Estimates, from a fitted model

ML-estimated direct energy gap of NiNa2C2 is 1.63 electron volts at RT. ML-estimated direct energy gap of NiAl2S4 is 1.46 electron volts at RT.